Crystal & Symmetry & System & Theory & Adsorption energy of C by r2SCAN [eV] \\
\hline
Y$_{3}$Mg$_{2}$NbN$_{6}$ & C2/m, no. 12 & (11$\bar{1}$) surface plane & ML-r2SCAN & 3.20 \\